Predictions of a model fitted to DFT for known or invented materials:

Crystal  Space group  Method  Effective mass of electrons [m₀]
Rb4Nb3VN8  Fd-3m  ML-DFT (r2SCAN)  0.51
Ba₂BeP₂  Ibam, No. 72  ML-r2SCAN+rVV10  0.46